{"compound": "KO₈Zr₃", "space_group": "P-1, no. 2", "method": "ML-PBEsol+U", "highest LO frequency of the IR-active modes [cm^-1]": 1025}
{"compound": "Ga₄MgSrY₂", "space_group": "P6₃/mcm, no. 193", "method": "ML-r²SCAN", "solar-weighted absorptance of an optically thick sample [%]": 42}